Estimates, from a fitted model

# ML-estimated bulk modulus [GPa]; ML-estimated Young modulus [gigapascals]; ML-estimated volume per atom [Å³]
Ba$_{0.24}$Ni$_{0.76}$O: 93 120 13.13
NbMn$_{2}$O$_{5}$: 152 150 11.31
DyInS3: 73 75 22.2
BeC$_{2}$: 93 130 9.71
GdPd$_{2}$Pt$_{2}$: 163 160 17.29
LaHfZrNb: 70 70 24.7
TbGdCl$_{2}$O$_{10}$: 59 63 13.67
Hf$_{4}$AlN$_{3}$: 219 300 13.53